Calculated results with some random noise added

{"formula": "BAs", "sg": "F-43m", "case": "P migration by the vacancy mechanism, zinc-blende, on As's site, paired with a vacancy of As, charge -1, unpaired electrons: 2", "xc": "approximate r²SCAN", "remark": "In r2SCAN the search met a form with two or more host atoms on other elements' sites, 4.1 eV under the path's top", "migration barrier for 3D percolation [eV]": 6.47}
{"formula": "diamond cubic Si", "sg": "Fd-3m", "case": "Ga on Si's site next to interstitial Co", "xc": "approximate HSE", "association energy (neutral defects, positive if bound) [eV]": 1.85}
{"formula": "monoclinic ZrO2", "case": "strontium–fluorine complex (Sr_Zr–F_i)", "xc": "approximate HSE", "remark": "Sr_Zr–F_i(0) can rearrange into a lower defect; the host may rearrange around Sr_Zr–F_i(0); Sr_Zr–F_i can rearrange into a lower defect; the host may rearrange around Sr_Zr(0); the host may rearrange around F_i(0); F_i can rearrange into a lower defect", "association energy (Sr_Zr (q = 0) + F_i (q = 0) ⇌ (Sr_Zr–F_i) (q = 0), positive if bound) [eV]": 2.08}
{"formula": "hexagonal La2O3", "sg": "P-3m1", "case": "Y on La's site next to Zr on La's site", "xc": "approximate HSE", "association energy (Y_La (q = 0) + Zr_La (q = +1) ⇌ (Y_La–Zr_La) (q = +1), positive if bound) [eV]": 0.55}
{"formula": "InGaAs2", "sg": "P-4m2, No. 115", "case": "O_i migration, ordered zinc-blende, charge state 0", "xc": "approximate r²SCAN", "migration energy barrier Em parallel to the (0 0 1) plane [eV]": 1.34}
{"formula": "zinc-blende GaAs", "case": "arsenic–boron complex (As_Ga–B_Ga)", "xc": "approximate HSE", "E(+/0) - E_VBM [eV]": 0.89}
{"formula": "quartz (SiO2)", "sg": "P3_221, No. 154", "case": "phosphorus–fluorine complex (P_Si–F_i)", "xc": "approximate HSE", "remark": "P_Si–F_i(0) is lower with its parts further apart", "donor ionization energy (+/0) [eV]": 6.73}
{"formula": "CaF2", "sg": "Fm-3m", "case": "Y on Ca's site next to interstitial H", "xc": "approximate HSE", "remark": "Y_Ca–H_i(+2) is lower with its parts further apart", "E_CBM - E(2+/0) [eV]": 4.07}
{"formula": "cubic Y2O3", "sg": "Ia-3", "case": "N on O's site next to a vacancy of O", "xc": "approximate HSE", "remark": "N_O–v_O(+6) has rearranged away from the named sites; N_O–v_O(+6) may not be converged; N_O–v_O(+5) may not be converged", "E(6+/5+) - E_VBM [eV]": 0.6}
{"formula": "tetragonal rutile SnO2", "case": "indium replacing tin (In_Sn)", "xc": "approximate HSE", "donor ionization energy (+/0) [eV]": 2.59}
{"formula": "zinc-blende ZnTe", "case": "phosphorus–vacancy complex (P_Te–V_Zn)", "xc": "approximate HSE", "remark": "the host may rearrange around P_Te–v_Zn(+1); P_Te–v_Zn can rearrange into a lower defect", "association energy (P_Te (q = -1) + V_Zn (q = 0) + 2 h⁺ ⇌ (P_Te–V_Zn) (q = +1), positive if bound) [eV]": 1.39}
{"formula": "θ-Al2O3", "case": "nitrogen–nitrogen complex (N_O–N_O)", "xc": "approximate HSE", "association energy (N_O (q = +1) + N_O (q = +2) ⇌ (N_O–N_O) (q = +3), positive if bound) [eV]": 2.88}
{"formula": "4H-SiC", "case": "fluorine–fluorine complex (F_C–F_i)", "xc": "approximate HSE", "association energy (F_C (q = +1) + F_i (q = -1) ⇌ (F_C–F_i) (q = 0), positive if bound) [eV]": 2.25}
{"formula": "monoclinic Ga2O3", "case": "germanium–tin complex (Ge_Ga–Sn_Ga)", "xc": "approximate HSE", "association energy (Fermi level in the middle of the gap, positive if bound) [eV]": -0.1}
{"formula": "rock-salt MgO", "case": "aluminum–vacancy complex (Al_Mg–V_Mg)", "xc": "approximate HSE", "E(+/0) - E_VBM [eV]": 0.35}
{"formula": "ZrSiO4", "sg": "I4_1/amd, No. 141", "case": "F_i migration, zircon-type, charge state +1", "xc": "approximate HSE", "remark": "At the highest saddle the closed shell isn't the lowest electronic state", "energy barrier for migration along [0 1 0] [eV]": 2.47}
{"formula": "GaN", "sg": "P6_3mc, No. 186", "case": "vacancy-assisted diffusion of substitutional yttrium on gallium sites, wurtzite, charge state -3", "xc": "approximate r²SCAN", "migration energy barrier Em parallel to the (0 0 1) plane [eV]": 2.63}
{"formula": "HfZrO4", "sg": "Pc, No. 7", "case": "lanthanum–magnesium complex (La_Zr–Mg_Hf), compositionally ordered alloy", "xc": "approximate HSE", "remark": "the host may rearrange around La_Zr–Mg_Hf(+1); the host may rearrange around Mg_Hf(+1); a lower state of Mg_Hf(+1) may be missing", "association energy (La_Zr (q = 0) + Mg_Hf (q = +1) ⇌ (La_Zr–Mg_Hf) (q = +1), positive if bound) [eV]": 1.55}
{"formula": "polar orthorhombic HfO2", "sg": "Pca2_1, No. 29", "case": "lanthanum–nitrogen complex (La_Hf–N_O)", "xc": "approximate HSE", "remark": "La_Hf–N_O(+4) has rearranged away from the named sites; La_Hf–N_O(+4) may not be converged; the host may rearrange around N_O(+5); N_O(+5) may not be converged", "association energy (La_Hf (q = -1) + N_O (q = +5) ⇌ (La_Hf–N_O) (q = +4), positive if bound) [eV]": 1.41}
{"formula": "2H-MoS2", "sg": "P6_3/mmc, No. 194", "case": "selenium–vacancy complex (Se_S–V_Mo)", "xc": "approximate HSE", "association energy (Se_S (q = 0) + V_Mo (q = 0) ⇌ (Se_S–V_Mo) (q = 0), positive if bound) [eV]": 0.35}
{"formula": "TaC", "sg": "Fm-3m, No. 225", "case": "He_i migration, rock-salt", "xc": "approximate r²SCAN", "migration barrier for 3D percolation [eV]": 0.21}
{"formula": "Ti", "sg": "P6_3/mmc, No. 194", "case": "O_i migration, hcp", "xc": "approximate r²SCAN", "migration barrier for 3D percolation [eV]": 2.38}
{"formula": "HfSiO4", "sg": "I41/amd", "case": "Al on Si's site next to Si on Hf's site", "xc": "approximate HSE", "remark": "Al_Si–Si_Hf can rearrange into a lower defect", "E_CBM - E(0/−) [eV]": 6.33}
{"formula": "2H-WS2", "case": "tungsten divacancy (V_W–V_W)", "xc": "approximate HSE", "association energy (V_W (q = 0) + V_W (q = 0) ⇌ (V_W–V_W) (q = 0), positive if bound) [eV]": 2.84}